Predictions of a model fitted to DFT for real and hypothetical materials

We ran ML-r2SCAN+rVV10 with HSE06 band edges on 1L-BiOCl in contact with Cd(0001) (remark: this method failed a lab check) and found that its E_c − E_F at the interface is -0.36 eV. We ran ML-r2SCAN+rVV10 with HSE06 band edges on 1L-GaS in contact with Re(10-10) (remark: this method failed a lab check) and found that its E_c − E_F at the interface is 0.89 eV. We ran ML-r2SCAN+rVV10 with HSE06 band edges on 1L-ZrNCl in contact with Ta(100) (remark: this method failed a lab check) and found that its E_c − E_F at the interface is -0.20 eV. When 1L-α-In2Se3 (tetrahedral In down) in contact with Co(10-10) is calculated with ML-r2SCAN+rVV10 with HSE06 band edges (remark: this method failed a lab check), the E_c − E_F at the interface is 0.20 eV. We ran ML-r2SCAN+rVV10 with HSE06 band edges on monolayer BiOI on ZrSiS (remark: this method failed a lab check) and found that its E_c − E_F at the interface is 0.03 eV. When monolayer PdS2 on VS2 is calculated with ML-r2SCAN+rVV10 with HSE06 band edges (remark: this method failed a lab check), the E_c − E_F at the interface is 1.44 eV. When 1L-InSe in contact with Sc(0001) is calculated with ML-r2SCAN+rVV10 with HSE06 band edges (remark: this method failed a lab check), the E_c − E_F at the interface is 0.91 eV. When monolayer WSSe (Se side down) on Ag(111) is calculated with ML-r2SCAN+rVV10 with HSE06 band edges (remark: this method failed a lab check), the E_c − E_F at the interface is 0.70 eV.